Values estimated by a neural network for known or invented materials (not calculations)

[ML-r²SCAN+D3] non-crystalline Ge–As–Sb–Te (12 at.% Ge, 21 at.% As, 6 at.% Sb and 61 at.% Te) (remark: a learned potential made the glass): E_form = 0.08 eV/atom
[ML-r²SCAN+D3] non-crystalline Se–S (76 at.% Se and 24 at.% S) (remark: a learned potential made the glass): E_form = 0.07 eV/atom
[ML-r²SCAN+D3] amorphous Sb15As23Te62 (remark: a learned potential made the glass): E_form = 0.08 eV/atom
[ML-r²SCAN+D3] non-crystalline Ge–Sb–Te–S (45 at.% Ge, 11 at.% Sb, 12 at.% Te and 32 at.% S) (remark: a learned potential made the glass): E_form = -0.06 eV/atom
[ML-r²SCAN] amorphous Al53La47 oxide (remark: a learned potential made the glass): E_form = -3.39 eV/atom
[ML-r²SCAN+D3] non-crystalline Ge–Sb–Se–S (19 at.% Ge, 4 at.% Sb, 15 at.% Se and 62 at.% S) (remark: a learned potential made the glass): E_form = -0.13 eV/atom
[ML-r²SCAN] amorphous Se53Mg42Ti5 oxide (remark: a learned potential made the glass): E_form = -2.12 eV/atom
[ML-r²SCAN+D3] non-crystalline Ge–Te–Se (69 at.% Ge, 25 at.% Te and 6 at.% Se) (remark: a learned potential made the glass): E_form = 0.04 eV/atom
[ML-r²SCAN+D3] non-crystalline Si–As–Sb–Se–S (11 at.% Si, 17 at.% As, 10 at.% Sb, 58 at.% Se and 4 at.% S) (remark: a learned potential made the glass): E_form = -0.20 eV/atom
[ML-r²SCAN] amorphous As81Al19 oxynitride with 30% N (remark: a learned potential made the glass): E_form = -1.57 eV/atom
[ML-r²SCAN+D3] amorphous Si24Ge12Se39S25 (remark: a learned potential made the glass): E_form = -0.39 eV/atom
[ML-r²SCAN] amorphous La45As39Sr16 oxide (remark: a learned potential made the glass): E_form = -2.95 eV/atom
[ML-r²SCAN] non-crystalline AlSiScSrOx (Al:Si:Sc:Sr = 64:24:9:3) (remark: a learned potential made the glass): E_form = -3.14 eV/atom
[ML-r²SCAN+D3] non-crystalline Si–As–Se (7 at.% Si, 27 at.% As and 66 at.% Se) (remark: a learned potential made the glass): E_form = -0.09 eV/atom
[ML-r²SCAN] non-crystalline Si-Ta-Ti-O-N (cation ratio Si:Ta:Ti = 81:16:3, N/(N+O) = 0.23) (remark: a learned potential made the glass): E_form = -2.40 eV/atom
[ML-r²SCAN] non-crystalline AlLaTaSiOx (Al:La:Ta:Si = 34:26:24:16) (remark: a learned potential made the glass): E_form = -3.25 eV/atom